{"compound": "Si0.875Ge0.125/Si0.6875Ge0.3125 on Si0.5Ge0.5(001)", "method": "ML-HSE06+SOC", "remark": "this method failed a lab check", "E_c(Si0.6875Ge0.3125) - E_c(Si0.875Ge0.125) [eV]": 0.17}
{"compound": "In0.375Ga0.625As0.4375Sb0.5625–In0.1875Al0.8125As0.125Sb0.875 heterointerface on a (001) InAs substrate", "method": "ML-HSE06+SOC", "remark": "this method failed a lab check", "E_c(In0.1875Al0.8125As0.125Sb0.875) - E_c(In0.375Ga0.625As0.4375Sb0.5625) [eV]": 0.92}
{"compound": "In0.1875Al0.6875Ga0.125N–Al0.5Ga0.5N heterointerface on a (0001) In0.0625Al0.9375N substrate", "method": "ML-HSE06+SOC", "remark": "this method failed a lab check", "E_c(Al0.5Ga0.5N) - E_c(In0.1875Al0.6875Ga0.125N) [eV]": 0.44}
{"compound": "In0.0625Ga0.9375As–GaAs0.625Sb0.375 heterointerface on a (001) InP substrate", "method": "ML-HSE06+SOC", "remark": "this method failed a lab check", "E_c(GaAs0.625Sb0.375) - E_c(In0.0625Ga0.9375As) [eV]": 0.20}
{"compound": "Si/Al0.125Ga0.875As0.5625Sb0.4375 on GaAs(001)", "method": "ML-HSE06+SOC", "remark": "this method failed a lab check", "E_c(Al0.125Ga0.875As0.5625Sb0.4375) - E_c(Si) [eV]": 0.77}
{"compound": "AlAs0.25P0.75–GaSb heterointerface on a (001) GaAs substrate", "method": "ML-HSE06+SOC", "remark": "this method failed a lab check", "E_c(GaSb) - E_c(AlAs0.25P0.75) [eV]": 0.41}
{"compound": "In0.5Al0.5As0.4375Sb0.5625–GaSb heterointerface on a (110) In0.875Ga0.125As substrate", "method": "ML-HSE06+SOC", "remark": "this method failed a lab check", "E_c(GaSb) - E_c(In0.5Al0.5As0.4375Sb0.5625) [eV]": 0.05}
{"compound": "In0.5625Ga0.4375As/AlAs0.5625Sb0.4375 on In0.25Al0.75As(001)", "method": "ML-HSE06+SOC", "remark": "this method failed a lab check", "E_c(AlAs0.5625Sb0.4375) - E_c(In0.5625Ga0.4375As) [eV]": 0.73}
{"compound": "In0.25Ga0.75As0.6875Sb0.3125–GaAs0.625Sb0.375 heterointerface on a (001) InP substrate", "method": "ML-HSE06+SOC", "remark": "this method failed a lab check", "E_c(GaAs0.625Sb0.375) - E_c(In0.25Ga0.75As0.6875Sb0.3125) [eV]": 0.15}
{"compound": "In0.3125Ga0.6875As0.0625Sb0.9375–InAs0.25P0.75 heterointerface on a (110) AlAs0.4375Sb0.5625 substrate", "method": "ML-HSE06+SOC", "remark": "this method failed a lab check", "E_c(InAs0.25P0.75) - E_c(In0.3125Ga0.6875As0.0625Sb0.9375) [eV]": -0.39}
{"compound": "In0.6875Al0.3125As/AlAs0.5Sb0.5 on In0.25Ga0.75As(001)", "method": "ML-HSE06+SOC", "remark": "this method failed a lab check", "E_c(AlAs0.5Sb0.5) - E_c(In0.6875Al0.3125As) [eV]": 0.45}
{"compound": "In0.4375Ga0.5625As–Cd0.5625Mg0.4375S heterointerface on a (001) InP substrate", "method": "ML-HSE06+SOC", "remark": "this method failed a lab check", "E_c(Cd0.5625Mg0.4375S) - E_c(In0.4375Ga0.5625As) [eV]": 0.48}
{"compound": "GaSb/In0.625Al0.3125Ga0.0625As0.5P0.5 on Al0.8125Ga0.1875Sb(001)", "method": "ML-HSE06+SOC", "remark": "this method failed a lab check", "E_c(In0.625Al0.3125Ga0.0625As0.5P0.5) - E_c(GaSb) [eV]": -0.31}
{"compound": "In0.0625Ga0.9375As0.6875P0.3125–GaAs heterointerface on a (001) In0.3125Al0.6875As substrate", "method": "ML-HSE06+SOC", "remark": "this method failed a lab check", "E_c(GaAs) - E_c(In0.0625Ga0.9375As0.6875P0.3125) [eV]": -0.09}
{"compound": "Zn0.375Cd0.625S–In0.25Ga0.75As0.6875P0.3125 heterointerface on a (110) Ge substrate", "method": "ML-HSE06+SOC", "remark": "this method failed a lab check", "E_c(In0.25Ga0.75As0.6875P0.3125) - E_c(Zn0.375Cd0.625S) [eV]": 0.29}
{"compound": "ZnS0.25Se0.5Te0.25–Al0.875Ga0.125As heterointerface on a (001) GaAs substrate", "method": "ML-HSE06+SOC", "remark": "this method failed a lab check", "E_c(Al0.875Ga0.125As) - E_c(ZnS0.25Se0.5Te0.25) [eV]": 0.15}